Machine-learning estimates, not calculations

surrogate r2SCAN+rVV10 predicts that TbHg(100) grown on Al(100) has an ideal work of separation of 2.29 J/m^2.

surrogate r2SCAN+rVV10 gives Th2N2Te(101) grown on AgBr(111) an ideal work of separation of 1.42 J/m^2.

surrogate r2SCAN+rVV10 gives LuIr2(111) grown on CdTe(111)B (remark: this method failed a lab check: work of separation) an ideal work of separation of 2.16 J/m^2.

surrogate r2SCAN+rVV10 gives Cu(100) grown on Ni3Si(111) an ideal work of separation of 3.66 J/m^2.

surrogate r2SCAN+rVV10 gives Cr3C(001) grown on Rh(100) an ideal work of separation of 6.02 J/m^2.

surrogate r2SCAN+rVV10 predicts that P-6m2 WN(10-10) on F-43m BeS(110) (remark: this method failed a lab check: work of separation) has an ideal work of separation of 0.36 J/m^2.

surrogate r2SCAN+rVV10 gives Sn(101) grown on ZrAl3(001) an ideal work of separation of 1.86 J/m^2.

surrogate r2SCAN+rVV10 gives YH2(110) grown on ZrB2(11-20) an ideal work of separation of 2.11 J/m^2.

surrogate r2SCAN+rVV10 predicts that SrMg(100) grown on SrHfO3(010) (remark: this method failed a lab check: work of separation) has an ideal work of separation of 1.81 J/m^2.

surrogate r2SCAN+rVV10 predicts that ScRh3(111) grown on rhombohedral MoS2(0001) (remark: this method failed a lab check: work of separation) has an ideal work of separation of 1.95 J/m^2.

surrogate r2SCAN+rVV10 predicts that PtCoO2(01-12) grown on BaMgF4(010) (remark: this method failed a lab check: work of separation) has an ideal work of separation of 0.68 J/m^2.

surrogate r2SCAN+rVV10 predicts that SrSn(010) grown on MgGeAs2(110) (remark: this method failed a lab check: work of separation) has an ideal work of separation of 0.84 J/m^2.

surrogate r2SCAN+rVV10 gives Pt2Ge3(201) grown on Mo3Al2C(100) an ideal work of separation of 3.09 J/m^2.

surrogate r2SCAN+rVV10 predicts that CoSi2(110) grown on rhombohedral Ga2O3(01-12) (remark: this method failed a lab check: work of separation) has an ideal work of separation of 1.83 J/m^2.

surrogate r2SCAN+rVV10 predicts that Fm-3m Au(110) on F-43m ScNiSb(110) (remark: this method failed a lab check: work of separation) has an ideal work of separation of 2.55 J/m^2.

surrogate r2SCAN+rVV10 gives Al(001) on MgF2(101) (rutile structure) (remark: this method failed a lab check: a work of adhesion's change between two substrates) an ideal work of separation of 0.34 J/m^2.